| Formula | Symmetry | Functional | d ln M/d ln V |
|---|---|---|---|
| In2Ga2Hg2Os2O9 | Cmc21 | ML-DFT-r2SCAN | 0.4 |